Surrogate-model predictions

We ran surrogate r2SCAN+rVV10 on tetragonal V3B2(100) on a rock-salt ThSe(100) substrate and found that its work of interfacial separation is 3 J/m².
When Fm-3m Cu(100) on R-3m RbLaO2(10-14) is calculated with surrogate r2SCAN+rVV10 (remark: this method failed a lab check: work of separation), the work of interfacial separation is 0.8 J/m².